Rough figures, taken from calculations and perturbed at random

We ran approximate HSE06 on Ga on Si's site next to interstitial Cr in diamond cubic Si [Fd-3m] and found that its E_b (isolated defects minus complex) for (Ga_{Si}-Cr_{i})⁰ from Ga_{Si}⁻¹ + Cr_{i}⁺¹ is 0.14 eV. When the Y-La pair (Y_{Hf}–La_{Hf}) in monoclinic ordered Hf0.5Zr0.5O2 [Pc, monoclinic] (an ordered alloy) is calculated with approximate HSE06, the E_b (isolated defects minus complex) for (La_{Hf}-Y_{Hf})⁻² from La_{Hf}⁻¹ + Y_{Hf}⁻¹ is -0.18 eV. When the Y-Ca pair (Y_{Hf}–Ca_{Hf}) in monoclinic HfO2 is calculated with approximate HSE06, the E_b (isolated defects minus complex) for (Ca_{Hf}-Y_{Hf})⁻³ from Ca_{Hf}⁻² + Y_{Hf}⁻¹ is -0.65 eV. When the S-Cl pair (S_{O}–Cl_{O}) in ZnO is calculated with approximate HSE06 (remark: the host may rearrange around S_O(+2)), the E_b (isolated defects minus complex) for p-type limit, E_F = E_v is -0.22 eV. We ran approximate HSE06 on the Ga-Cl pair (Ga_{Zr}–Cl_{O}) in m-ZrO2 and found that its E_b (isolated defects minus complex) for (Cl_{O}-Ga_{Zr})⁰ from Cl_{O}⁺¹ + Ga_{Zr}⁻¹ is 1.69 eV. We ran approximate HSE06 on B on Ga's site next to Sn on Ga's site in zinc-blende GaAs [F-43m] and found that its E_b (isolated defects minus complex) for p-type limit, E_F = E_v is -0.23 eV. We ran approximate HSE06 on the F-As pair (F_{C}–As_{Si}) in 4H-SiC [P6_3mc, hexagonal] and found that its E_b (isolated defects minus complex) for (As_{Si}-F_{C})⁺¹ from As_{Si}⁺¹ + F_{C}⁰ is 1.73 eV. When the Li-In pair (Li_{i}–In_{Ge}) in Ge is calculated with approximate HSE06, the E_b (isolated defects minus complex) for p-type limit, E_F = E_v is 0.13 eV. When Cl on Te's site next to Cl on Te's site in zinc-blende CdTe [F-43m] is calculated with approximate HSE06, the E_b (isolated defects minus complex) for (Cl_{Te}-Cl_{Te})⁺² from Cl_{Te}⁺¹ + Cl_{Te}⁺¹ is -0.56 eV. When the Zr-Ca pair (Zr_{Al}–Ca_{Al}) in AlN is calculated with approximate HSE06, the E_b (isolated defects minus complex) for (Ca_{Al}-Zr_{Al})⁻¹ from Ca_{Al}⁻¹ + Zr_{Al}⁰ is 0.12 eV. When Be on Ga's site next to Ca on Ga's site in beta-Ga2O3 [C2/m] is calculated with approximate HSE06 (remark: the host may rearrange around Be_Ga–Ca_Ga(+1)), the E_b (isolated defects minus complex) for (Be_{Ga}-Ca_{Ga})⁺¹ from Be_{Ga}⁺¹ + Ca_{Ga}⁰ is 1.21 eV. When the As-Al pair (As_{N}–Al_{Ga}) in GaN is calculated with approximate HSE06, the E_b (isolated defects minus complex) for (Al_{Ga}-As_{N})⁰ from Al_{Ga}⁰ + As_{N}⁰ is -0.28 eV. We ran approximate HSE06 on La on Al's site next to Si on Al's site in alpha-Al2O3 [R-3c] (remark: some electrons of La_Al–Si_Al(-3) may be the host's own; some electrons of Si_Al(-3) may be the host's own) and found that its E_b (isolated defects minus complex) for n-type limit, E_F = E_c is 1.15 eV. When As on Si's site next to a vacancy of Si in alpha-quartz SiO2 [P3221] is calculated with approximate HSE06 (remark: As_Si–v_Si(+1) may not be converged), the E_b (isolated defects minus complex) for (As_{Si}-V_{Si})⁺¹ from As_{Si}⁺¹ + V_{Si}⁰ is 0.79 eV. When the H-F pair (H_{i}–F_{O}) in rhombohedral AlLaO3 [R-3c, rhombohedral] is calculated with approximate HSE06, the E_b (isolated defects minus complex) for (F_{O}-H_{i})⁺² from F_{O}⁺¹ + H_{i}⁺¹ is 0.09 eV. We ran approximate HSE06 on the Y-Sr pair (Y_{La}–Sr_{La}) in hexagonal La2O3 and found that its E_b (isolated defects minus complex) for neutral pair from neutral constituents is 0.03 eV. When Ga on In's site next to Zn on In's site in bixbyite In2O3 [Ia-3] is calculated with approximate HSE06, the E_b (isolated defects minus complex) for (Ga_{In}-Zn_{In})⁰ from Ga_{In}⁰ + Zn_{In}⁰ is 0.12 eV.